* Pd, Pd vacancy diffusion, path: the easiest: ML-r2SCAN on a learned potential's paths diffusion energy barrier 0.98 eV